Task: estimate the ML-DFT-r2SCAN result for the (110) face of Zn2Pt [#63].
Answer: E_surf 1.29 J/m^2

Q: What does ML-DFT-r2SCAN give for the (001) surface of Mo3Al4Ga2 [C2]?
A: The E_surf is 1.93 J/m^2.

Task: estimate the ML-DFT-r2SCAN result for the (100) face of Au17Ir6NiZr10 [#47].
Answer: E_surf 1.52 J/m^2

Task: estimate the ML-DFT-r2SCAN result for the (001) face of IrTbS [#62].
Answer: E_surf 1.03 J/m^2

Task: estimate the ML-DFT-r2SCAN result for the (011) face of Co5Fe5Ti12 [#4].
Answer: E_surf 2.34 J/m^2

Task: estimate the ML-DFT-r2SCAN result for the (001) face of CoIn5 [#65].
Answer: E_surf 0.47 J/m^2

Task: estimate the ML-DFT-r2SCAN result for the (112) face of Zn3W [#131].
Answer: E_surf 1.93 J/m^2

Task: estimate the ML-DFT-r2SCAN result for the (10-11) face of Ga3Be4Y4Si [#187].
Answer: E_surf 1.47 J/m^2

Task: estimate the ML-DFT-r2SCAN result for the (100) face of Cu2NiO2 [#62].
Answer: E_surf 0.72 J/m^2

Q: What does ML-r2SCAN+U give for the (31-1) face of PbLi2O2 [#15]?
A: The E_surf is 0.38 J/m^2.

Task: estimate the ML-r2SCAN+rVV10 result for the (100) surface of Li3F2Br [Cmc21].
Answer: E_surf 0.34 J/m^2

Task: estimate the ML-DFT-r2SCAN result for the (001) surface of Zr3P2As [I-4m2].
Answer: E_surf 0.76 J/m^2

Task: estimate the ML-DFT-r2SCAN result for the (100) face of Ag3Ni2Mn [#227].
Answer: E_surf 1.35 J/m^2

Q: What does ML-DFT-r2SCAN give for the (001) surface of Sr2Zn4P3 [I-4m2]?
A: The E_surf is 0.67 J/m^2.

Task: estimate the ML-r2SCAN+rVV10 result for the (11-3) face of Mn4P2F12 [#14].
Answer: E_surf 0.30 J/m^2

Q: What does ML-r2SCAN+rVV10 give for the (010) surface of ZnScON [Pca21]?
A: The E_surf is 1.33 J/m^2.

Task: estimate the ML-r2SCAN+rVV10 result for the (101) face of Al3NaSe3 [#58].
Answer: E_surf 0.50 J/m^2

Q: What does ML-DFT-r2SCAN give for the (101) face of LaBa24P5I30 [#12]?
A: The E_surf is 0.21 J/m^2.

Task: estimate the ML-DFT-r2SCAN result for the (11-20) face of HfMg4N4 [#147].
Answer: E_surf 1.49 J/m^2

Task: estimate the ML-r2SCAN+rVV10 result for the (110) face of BaTeO3 [#62].
Answer: E_surf 0.48 J/m^2

Q: What does ML-r2SCAN+rVV10 give for the (101) face of GaInLi2Te4 [#82]?
A: The E_surf is 0.45 J/m^2.

Task: estimate the ML-DFT-r2SCAN result for the (110) face of Ga4VAl2Si2 [#70].
Answer: E_surf 0.96 J/m^2

Q: What does ML-DFT-r2SCAN give for the (112) face of Au3Ca [#139]?
A: The E_surf is 0.69 J/m^2.

Task: estimate the ML-DFT-r2SCAN result for the (103) surface of SrPb9U10O40 [I-4].
Answer: E_surf 0.63 J/m^2

Task: estimate the ML-DFT-r2SCAN result for the (10-1) face of Zr5YN5 [#12].
Answer: E_surf 1.50 J/m^2

Q: What does ML-r2SCAN+rVV10 give for the (120) face of Ba4Sb2Te [#9]?
A: The E_surf is 0.65 J/m^2.

Q: What does ML-r2SCAN+rVV10 give for the (41-50) face of ScGaB2O6 [#148]?
A: The E_surf is 1.28 J/m^2.

Task: estimate the ML-r2SCAN+U result for the (010) face of TaPO4 [#63].
Answer: E_surf 0.62 J/m^2

Task: estimate the ML-r2SCAN+rVV10 result for the (001) face of Ag2Fe3HfAs4 [#14].
Answer: E_surf 0.89 J/m^2

Task: estimate the ML-DFT-r2SCAN result for the (010) face of ZnB2O4 [#15].
Answer: E_surf 0.67 J/m^2

Q: What does ML-r2SCAN+rVV10 give for the (302) face of Au2Zn3Al20 [#92]?
A: The E_surf is 1.07 J/m^2.

Task: estimate the ML-DFT-r2SCAN result for the (0001) face of Hf25Te52 [#147].
Answer: E_surf 0.03 J/m^2